Surrogate-model predictions

Pb(100) (Fm-3m) covered by TaSi2(0001) (P6_422)
functional: estimated r2SCAN+rVV10
work of separation: 1.6 J/m²